Learned estimates of DFT results (not calculations)

Crystal & Symmetry & System & Theory & Energy to exchange two nearby atoms [eV] \\
\hline
Y$_{2}$Cu$_{3}$Zn$_{5}$ & P-4m2 & Y and Cu on each other's sites, charge: 0 & ML-r²SCAN & 2.04 \\
InSnSb & P6$_{3}$mc & Sb and In on each other's sites, charge: 0 & ML-r2SCAN+rVV10 & 0.63 \\
La$_{2}$Pd$_{4}$O$_{11}$ & C2/m & La and Pd on each other's sites, charge: 0 & ML-r²SCAN & 3.53 \\
Y2Sc3TiZn6 & R3m & Sc and Zn on each other's sites, charge: 0 & ML-r²SCAN & 1.13 \\
YMn4Se8 & P4/mmm, No. 123 & Mn/Se site exchange, charge: 0 & ML-r2SCAN+rVV10 & 3.18 \\
ordered VSe$_{0.6}$S$_{0.4}$ & Fm-3m & Se and V on each other's sites, charge: 0 & ML-r²SCAN & 6.64 \\
half-Heusler VFeSb & - & Fe and V on each other's sites, charge: 0 & ML-r²SCAN & 0.94 \\
Fe$_{2}$CoGe & Imm2 & Co and Fe on each other's sites, charge: 0 & ML-r²SCAN & -0.03 \\
OsBeSi & Pnma & Os and Si on each other's sites, charge: 0 & ML-r²SCAN & 3.37 \\
RhPN & P1 & P and N on each other's sites, charge: 0 & ML-r²SCAN & 3.02 \\
ordered Ba$_{0.5}$Ca$_{0.5}$ZrO$_{3}$ & Imm2 & Ca and Zr on each other's sites, charge: 0 & ML-r²SCAN & 1.54 \\
Na$_{4}$CaU$_{3}$N$_{8}$ & R-3m & U and Na on each other's sites, charge: 0 & ML-r²SCAN & 2.90 \\
BeB$_{2}$O$_{4}$ & P1 & Be and B on each other's sites, charge: 0 & ML-r²SCAN & 0.58 \\
Ti2PtAgAl2 & P-6m2 & Pt and Ag on each other's sites, charge: 0 & ML-r²SCAN & 0.17 \\
Y$_{2}$Zr$_{2}$TiMn$_{3}$Zn & P6$_{3}$/mmc & Mn and Zn on each other's sites, charge: 0 & ML-r²SCAN & 0.19 \\
MgPtGe & P2$_{1}$3 & Ge and Pt on each other's sites, charge: 0 & ML-r²SCAN & 1.95 \\
Zr$_{3}$Ta$_{2}$N$_{5}$ & P2$_{1}$/m & Ta and Zr on each other's sites, charge: 0 & ML-r²SCAN & 0.12 \\
Ti4Al11 & P-1 & Al and Ti on each other's sites, charge: 0 & ML-r²SCAN & 1.49 \\
Ho5SiSe5 & C2/m & Ho and Si on each other's sites, charge: 0 & ML-r²SCAN & 6.22 \\
La$_{4}$Y$_{6}$CoRu & P-6m2 & Co and La on each other's sites, charge: 0 & ML-r²SCAN & 2.21 \\
BaPdSc2O6 & I4/mmm & Sc and Ba on each other's sites, charge: 0 & ML-r²SCAN & 3.69 \\
Ba$_{2}$B$_{2}$O$_{5}$ & Immm & Ba and B on each other's sites, charge: 0 & ML-r²SCAN & 4.55 \\
KUO2(BrO3)3 & R-3c & K and U on each other's sites, charge: 0 & ML-r²SCAN & 6.02 \\
La$_{3}$Pd$_{4}$Zn$_{7}$ & C2/m & Zn and La on each other's sites, charge: 0 & ML-r²SCAN & 1.59 \\
NaB(OH)$_{4}$ & P2$_{1}$2$_{1}$2$_{1}$ & B and Na on each other's sites, charge: 0 & ML-r²SCAN & 4.08 \\
Cs$_{3}$Bi$_{2}$CuS$_{5}$ & R3m & Cs and Bi on each other's sites, charge: 0 & ML-r²SCAN & 1.41 \\
HfIr$_{6}$Ge$_{6}$ & Amm2 & Ir and Ge on each other's sites, charge: 0 & ML-r²SCAN & 1.90 \\
Rb$_{2}$ScSbSe$_{4}$ & P2$_{1}$ & Sb and Rb on each other's sites, charge: 0 & ML-r²SCAN & 1.19 \\
TiIn & Pmma & In and Ti on each other's sites, charge: 0 & ML-r²SCAN & 1.43 \\
Y$_{4}$ScSn$_{5}$ & P4/mmm & Sc and Y on each other's sites, charge: 0 & ML-r²SCAN & 0.01 \\
LaMgPd & P-62m & Mg and La on each other's sites, charge: 0 & ML-r²SCAN & 1.05 \\
AgV$_{2}$ & Fd-3m & Ag and V on each other's sites, charge: 0 & ML-r²SCAN & 0.78 \\